Note: every value here is a machine-learned estimate of the named method's result; none was calculated or measured. Some random noise has been added.

The value we adopt for the ML-predicted HSE06 capture energy (drop in energy on adding one neutral interstitial to the neutral cluster) of silicon containing an extra Sc atom between lattice sites attached to a vacant site bordered by one C in substitutional positions is 4.64 eV.
When the TiN(001)/TiSi-ended Mn5Si3-type Ti5Si3(0001) junction incorporating O at an areal density of 6.3 nm^-2 (remark: not checked against measurements) is treated with ML-predicted r2SCAN, the relaxed adhesion energy (work per area to split the interface, minimized over which surface keeps the impurity) is 0.9 J/m2.
In ML-predicted r2SCAN+rVV10, the separation energy per unit area (after relaxation, impurity kept on the side that minimizes the energy) associated with the Sc(0001)/VB(101) (CrB structure) interface with S at 1.00 monolayer coverage (remark: this method has passed no lab check, and failed one on pairs that react) is about 1.7 J/m2.
Density functional theory with ML-predicted HSE06 puts the association energy (energy released on pairing, with all species neutral) for SiGe, ordered as zinc blende (the real alloy is random) containing an extra vanadium atom between lattice sites and an interstitial vanadium atom as nearest neighbours at 0.7 eV.
Our ML-predicted HSE06 estimate of the binding energy (drop in energy from two distant neutral defects to one neutral pair) for a pair of adjacent defects in hexagonal La2O3 comprising a single H atom replacing O and the Zr_i defect is about 1.8 eV.
Result for Al occupying one Si site at an interface site in the YIn3/Si(001) stack (remark: an idealized interface), ML-predicted r2SCAN level, energy of segregation (dopant at the optimal interface site minus dopant in the semiconductor): -0.8 eV.
The ML-predicted r2SCAN+rVV10 relaxed work of adhesion for Nb(110) on BaO-ended BaTiO3(001) (cubic perovskite structure) with 5.3 N atoms per square nanometre trapped beneath the film (remark: this method failed a lab check: a work of adhesion's change between two substrates) is about 1.1 J/m2.
When a single Cr interstitial at the buried interface of Pd5B2-covered Si(001) (remark: an idealized interface) is treated with ML-predicted r2SCAN, the segregation energy (energy change on moving the dopant from inside the semiconductor to its most stable interface site) is about -1.69 eV.
What does ML-predicted r2SCAN give for the bulk-to-interface transfer energy (dopant energy at the best interface site minus that in the semiconductor) of Al on Si(111) with Cu at an interstitial site at the interface (remark: an idealized interface)? about -2.0 eV.
The short answer is that the ML-predicted r2SCAN+rVV10 relaxed work of separation (cost per unit area of detaching the film, with the impurity on the more favourable face) for Y(0001) deposited over 10.9 O atoms per square nanometre on Mo-ended CuAl2-type Mo2B(001) (remark: this method has passed no lab check, and failed one on pairs that react) is 1.7 J/m².
We consider a film of Ta(110) on tetragonal zirconia-type HfO2(101) with C at a dose of 7.4e14 cm^-2 at the interface (remark: this method failed a lab check: a work of adhesion's change between two substrates), for which the ML-predicted r2SCAN+rVV10 relaxed work of adhesion is 1.4 J/m².
The short answer is that the ML-predicted HSE06 association energy (energy released on pairing, with all species neutral) for Fe occupying one Si site as a nearest neighbour of Mn at an interstitial site in SiGe, ordered as zinc blende (the real alloy is random) is 2.3 eV.
Note on S on the N sublattice immediately neighbouring Ag at an interstitial site in BN (F-43m): neutral-pair binding energy (positive when the pair is more stable than its separate neutral parts) with ML-predicted HSE06 is about 1.4 eV.
ML-predicted HSE06 association energy (energy released on pairing, with all species neutral) for a defect pair in tetragonal SrTiO3 with the Bi_Ti substitutional defect next to Mo substituting for Ti: 3.1 eV.
ML-predicted r2SCAN+rVV10 relaxed work of separation (cost per unit area of detaching the film, with the impurity on the more favourable face) for ζ-Fe2N-type W2C(111) covered first with an amount of F equivalent to 0.92 ML and then with Au(111) (remark: this method has passed no lab check, and failed one on pairs that react): 0.3 J/m2.
The ML-predicted HSE06 binding energy (energy released when two neutral defects form a neutral pair) for the Sb_P substitutional defect in the first coordination shell of Pt at a site normally held by Ga in GaP is about 0.15 eV.
The ML-predicted r2SCAN+rVV10 data give the relaxed work of separation (cost per unit area of detaching the film, with the impurity on the more favourable face) for Sn(100) deposited over an amount of O equivalent to 2/3 ML on SiO2(111) (α-cristobalite structure) (remark: this method failed a lab check: a work of adhesion's change between two substrates) as about 0.8 J/m2.
